Formula	Space group	Method	Modulus of rigidity (G) [GPa]
NpKRb2O5	Immm, orthorhombic	ML-r2SCAN meta-GGA	22.8